Machine-learning estimates (not simulated directly)

Calculations on a film of a-Hf$_{0.8}$Zr$_{0.2}$O$_2$ on monolayer WSe$_2$ with ML-r²SCAN with hybrid band edges (remark: a learned potential made the glass; this method failed a lab check) yield an electron barrier of 1.42 eV.
Calculations on a film of a-Al$_2$Mg$_2$O$_5$ on 4H-SiC with ML-r²SCAN with hybrid band edges (remark: a learned potential made the glass; this method failed a lab check) yield an electron barrier of 0.57 eV.
Calculations on a film of a-Sc$_2$Sn$_2$O$_7$ on Si with ML-r²SCAN with hybrid band edges (remark: a learned potential made the glass; this method failed a lab check) yield an electron barrier of -0.06 eV.
Calculations on a film of a-YO$_{0.91}$N$_{0.39}$ on Si with ML-r²SCAN with hybrid band edges (remark: a learned potential made the glass; this method failed a lab check) yield an electron barrier of 0.98 eV.